Surrogate-model predictions for real and hypothetical materials (not calculations):

| Crystal | Method | Remark | Result |
|---|---|---|---|
| In0.375Ga0.625As0.875Sb0.125/InAsP (P fraction 0.5), strained to Al0.125Ga0.875Sb (001) | ML-HSE06 + SOC | this method failed a lab check | valence band discontinuity ΔEv (positive if higher in In0.375Ga0.625As0.875Sb0.125) 0.40 eV |
| InGaAs (In fraction 0.5625)/GaAs, strained to InP (001) | ML-HSE06 + SOC | this method failed a lab check | valence band discontinuity ΔEv (positive if higher in In0.5625Ga0.4375As) -0.15 eV |
| InGaSb (In fraction 0.375)/AlSb, strained to InP (001) | ML-HSE06 + SOC | this method failed a lab check | valence band discontinuity ΔEv (positive if higher in In0.375Ga0.625Sb) 0.60 eV |
| AlGaAs (Al fraction 0.9375)/Hg0.0625Zn0.9375S0.4375Se0.375Te0.1875, strained to Zn0.625Cd0.375Se (001) | ML-HSE06 + SOC | this method failed a lab check | valence band discontinuity ΔEv (positive if higher in Al0.9375Ga0.0625As) 0.26 eV |
| ZnTe/Hg0.3125Zn0.5625Cd0.125S0.125Se0.875 on ZnTe(001) | ML-HSE06 + SOC | this method failed a lab check | valence band discontinuity ΔEv (positive if higher in ZnTe) 0.45 eV |
| AlAsSb (Sb fraction 0.0625)/InAsP (P fraction 0.4375), strained to GaAs (001) | ML-HSE06 + SOC | this method failed a lab check | valence band discontinuity ΔEv (positive if higher in AlAs0.9375Sb0.0625) -0.47 eV |
| In0.0625Ga0.9375As0.5625Sb0.4375/In0.3125Al0.6875As on GaSb(001) | ML-HSE06 + SOC | this method failed a lab check | valence band discontinuity ΔEv (positive if higher in In0.0625Ga0.9375As0.5625Sb0.4375) 0.57 eV |
| InGaAs (In fraction 0.0625)/Hg0.0625Zn0.9375Se0.875Te0.125, strained to InP (001) | ML-HSE06 + SOC | this method failed a lab check | valence band discontinuity ΔEv (positive if higher in In0.0625Ga0.9375As) 0.66 eV |
| AlAs/In0.3125Al0.6875P on Ge(110) | ML-HSE06 + SOC | this method failed a lab check | valence band discontinuity ΔEv (positive if higher in AlAs) 0.28 eV |
| SiGe (Ge fraction 0.0625)/Si, strained to Si0.75Ge0.25 (001) | ML-HSE06 + SOC | this method failed a lab check | valence band discontinuity ΔEv (positive if higher in Si0.9375Ge0.0625) 0.03 eV |
| GaSb/CdSe, strained to InAs (110) | ML-HSE06 + SOC | this method failed a lab check | valence band discontinuity ΔEv (positive if higher in GaSb) 1.50 eV |
| In0.4375Al0.0625Ga0.5As0.5P0.5/Hg0.25Zn0.375Mg0.375S on Ge(110) | ML-HSE06 + SOC | this method failed a lab check | valence band discontinuity ΔEv (positive if higher in In0.4375Al0.0625Ga0.5As0.5P0.5) 1.40 eV |
| GaSb/AlGaAs (Al fraction 0.0625), strained to InAs (001) | ML-HSE06 + SOC | this method failed a lab check | valence band discontinuity ΔEv (positive if higher in GaSb) 0.30 eV |
| InAlP (In fraction 0.5)/AlGaAs (Al fraction 0.6875), strained to GaP (001) | ML-HSE06 + SOC | this method failed a lab check | valence band discontinuity ΔEv (positive if higher in In0.5Al0.5P) -0.43 eV |
| ZnCdSe (Zn fraction 0.3125)/GaAsSb (Sb fraction 0.375), strained to AlAs (001) | ML-HSE06 + SOC | this method failed a lab check | valence band discontinuity ΔEv (positive if higher in Zn0.3125Cd0.6875Se) -1.20 eV |
| CdSe/InAlAs (In fraction 0.875), strained to InP (001) | ML-HSE06 + SOC | this method failed a lab check | valence band discontinuity ΔEv (positive if higher in CdSe) -0.75 eV |
| InPSb (Sb fraction 0.1875)/In0.875Ga0.125As0.6875P0.3125, strained to InAs (110) | ML-HSE06 + SOC | this method failed a lab check | valence band discontinuity ΔEv (positive if higher in InP0.8125Sb0.1875) 0.02 eV |
| Al0.5Ga0.5As/Al0.25Ga0.75As0.875P0.125 on GaAs(001) | ML-HSE06 + SOC | this method failed a lab check | valence band discontinuity ΔEv (positive if higher in Al0.5Ga0.5As) -0.10 eV |
| Al0.3125Ga0.6875As0.5P0.5/InP, strained to In0.3125Al0.6875As0.75P0.25 (001) | ML-HSE06 + SOC | this method failed a lab check | valence band discontinuity ΔEv (positive if higher in Al0.3125Ga0.6875As0.5P0.5) 0.14 eV |
| AlGaSb (Al fraction 0.5625)/InP, strained to InP (001) | ML-HSE06 + SOC | this method failed a lab check | valence band discontinuity ΔEv (positive if higher in Al0.5625Ga0.4375Sb) 1.07 eV |
| AlAs0.625P0.375/Al0.625Ga0.375P on GaP(001) | ML-HSE06 + SOC | this method failed a lab check | valence band discontinuity ΔEv (positive if higher in AlAs0.625P0.375) 0.27 eV |
| AlAs0.5Sb0.5/Hg0.6875Mg0.3125S on ZnSe0.5625Te0.4375(110) | ML-HSE06 + SOC | this method failed a lab check | valence band discontinuity ΔEv (positive if higher in AlAs0.5Sb0.5) 1.10 eV |
| Al0.0625Ga0.9375As0.5625Sb0.4375/Hg0.5Zn0.1875Cd0.3125Se on InP(001) | ML-HSE06 + SOC | this method failed a lab check | valence band discontinuity ΔEv (positive if higher in Al0.0625Ga0.9375As0.5625Sb0.4375) 0.68 eV |
| In0.875Al0.125P/ZnTe on InP(001) | ML-HSE06 + SOC | this method failed a lab check | valence band discontinuity ΔEv (positive if higher in In0.875Al0.125P) -0.58 eV |
| InGaAs (In fraction 0.25)/InGaP (In fraction 0.3125), strained to GaP (001) | ML-HSE06 + SOC | this method failed a lab check | valence band discontinuity ΔEv (positive if higher in In0.25Ga0.75As) 0.66 eV |
| AlGaP (Al fraction 0.75)/InAlP (In fraction 0.0625), strained to GaP (001) | ML-HSE06 + SOC | this method failed a lab check | valence band discontinuity ΔEv (positive if higher in Al0.75Ga0.25P) 0.06 eV |
| Ge0.875Sn0.125/In0.0625Ga0.9375As on GaAs(001) | ML-HSE06 + SOC | this method failed a lab check | valence band discontinuity ΔEv (positive if higher in Ge0.875Sn0.125) 0.80 eV |
| InAs/In0.5Ga0.5As0.25P0.75, strained to InP (110) | ML-HSE06 + SOC | this method failed a lab check | valence band discontinuity ΔEv (positive if higher in InAs) 0.40 eV |
| InGaAs (In fraction 0.375)/Al0.875Ga0.125As0.6875Sb0.3125, strained to InP (110) | ML-HSE06 + SOC | this method failed a lab check | valence band discontinuity ΔEv (positive if higher in In0.375Ga0.625As) 0.10 eV |
| InGaAs (In fraction 0.3125)/In0.1875Al0.6875Ga0.125As0.125Sb0.875, strained to InP (001) | ML-HSE06 + SOC | this method failed a lab check | valence band discontinuity ΔEv (positive if higher in In0.3125Ga0.6875As) -0.46 eV |
| MgS0.4375Se0.4375Te0.125/Hg0.0625Mg0.9375S0.5625Te0.4375, strained to ZnSe (001) | ML-HSE06 + SOC | this method failed a lab check | valence band discontinuity ΔEv (positive if higher in MgS0.4375Se0.4375Te0.125) -0.65 eV |
| In0.0625Al0.125Ga0.8125N/InGaN (In fraction 0.25), strained to AlN (10−10) | ML-HSE06 + SOC | this method failed a lab check | valence band discontinuity ΔEv (positive if higher in In0.0625Al0.125Ga0.8125N) -0.32 eV |